According to ML-DFT (r2SCAN), ScMg2As2 (P-3m1, trigonal) has a shear modulus of 40.7 GPa.

According to ML-DFT (r2SCAN), Y4V4In3GeC2 (P-3m1, trigonal) has a shear modulus of 63 GPa.

At the ML-DFT (r2SCAN) level, Ba2Co2Sb2N (P-1, triclinic) shows a shear modulus of 24.2 GPa.

According to ML-DFT (r2SCAN), Ni3Rh4Al (I4/mmm, tetragonal) has a shear modulus of 98 GPa.

At the ML-DFT (r2SCAN) level, Sc2Ga2Te2Pt5Rh5 (P4/mmm, tetragonal) shows a shear modulus of 66 GPa.

At the ML-DFT (r2SCAN) level, Sc2CuPt (Fm-3m) shows a shear modulus of 45.0 GPa.

According to ML-DFT (LDA), Ba2AuGa3Sn4 (P-4m2, tetragonal) has a shear modulus of 19.6 GPa.

According to ML-DFT (r2SCAN), Mo2CoIr5 (Amm2) has a shear modulus of 178 GPa.